Predictions of a model fitted to DFT (not first-principles results)

Task: estimate the ML-hybrid DFT (HSE06) result for CsAgTeO₄ (No. 156).
Answer: estimated band gap 2.88 eV

Q: What does ML-hybrid DFT (HSE06) give for Yb₂CdSb₂Ir₉O₂₇ (No. 12)?
A: The estimated band gap is 0.13 eV.

Q: What does ML-G0W0 with spin-orbit coupling give for Bi2CaTiO6 (P1)?
A: The estimated band gap is 3.96 eV.

Q: What does ML-hybrid DFT (HSE06) give for Ga₄SnPb₃F₂₈ (No. 14)?
A: The estimated band gap is 4.26 eV.